Estimates, from a fitted model

Columns: ML-estimated band gap [electronvolts]; ML-estimated Debye temperature [K]; ML-estimated shear modulus μ [GPa]
tetragonal Nd$_{9}$Bi$_{5}$O$_{5}$ (P4/n, No. 85) is 0.25 206 30.9
Dy$_{2}$Sn$_{0.6}$Zr$_{1.4}$O$_{7}$ is 4.82 498 89
Zn2PtO3 is 1.64 354 51
In$_{0.95}$Mn$_{0.05}$N is 1.16 380 58
Cd$_{0.85}$Mg$_{0.15}$GeO$_{3}$ is 4.00 408 47.0
Rb$_{3}$Sb$_{0.94}$N$_{0.06}$ is 0.90 123 5.1
Bi$_{0.47}$Dy$_{0.53}$VO$_{4}$ is 2.64 353 42.4
hexagonal Cs$_{3}$Ba$_{3.96}$Sr$_{0.04}$C$_{3}$O$_{9}$F$_{5}$ (P6$_{3}$mc, No. 186) is 5.92 236 17.5